compound, symmetry, functional, remark, r²SCAN bandgap including SOC [eV]
C₁₃H₁₆AsBrN₂, P1̄, ML-r2SCAN+SOC, -, 2.74
NOBrH₄, I4/mmm, ML-r2SCAN+SOC, -, 4.16
C₂₄H₃₀O₁₈P₆Tb₂, P1̄, ML-r2SCAN+SOC, 4f levels left out, 4.12
ordered Ca₂ScGaTe₂.₅Se₂.₅, P2₁, ML-r2SCAN+SOC, -, 1.20
B₂₃H₁₄O₃, P1̄, ML-r2SCAN+SOC, -, 3.08
CsNaZn3O4, Cm, ML-r2SCAN+SOC, -, 1.96
TlAlS2, I-42d, ML-r2SCAN+SOC, -, 2.28
Cs2Sc2ThS6, C2/m, ML-r2SCAN+SOC, -, 2.45
Ba11GaSb9, Iba2, ML-r2SCAN+SOC, -, 1.03
Al2SnOCl6, P21/c, ML-r2SCAN+SOC, -, 4.26
Ca(OH)I, Pnma, ML-r2SCAN+SOC, -, 4.56
Mg3InGaO6, R3m, ML-r2SCAN+SOC, -, 2.72
V₃TeI₄Br₃, Fdd2, ML-r2SCAN+SOC, -, 0.62
yttrium lithium oxide (Y₃LiO₆), P1̄, ML-r2SCAN+SOC, -, 4.04
lithium copper rhenium chloride (LiCuRe₃Cl₉), P1̄, ML-r2SCAN+SOC, -, 1.35
TaNaTeS₅, P1̄, ML-r2SCAN+SOC, -, 1.16
Ga₄CdSb₄S, R3m, ML-r2SCAN+SOC, -, 0.24
calcium vanadium oxide (Ca₁₀V₆O₂₅), P3̄, ML-r2SCAN+SOC, -, 3.00
thallium protactinium sulfide (Tl₄PaS₄), C2/m, ML-r2SCAN+SOC, -, 0.36
Na2LiSc3W6O24, P2/c, ML-r2SCAN+SOC, -, 3.63
HoAlS3, R-3, ML-r2SCAN+SOC, 4f levels left out, 2.53
KSeOF₃, P4₂/n, ML-r2SCAN+SOC, -, 5.10
C₂₀H₂₀Cl₄Bi₆S₂, P1̄, ML-r2SCAN+SOC, -, 1.97
In₂AgAsO₆, R3, ML-r2SCAN+SOC, -, 0.50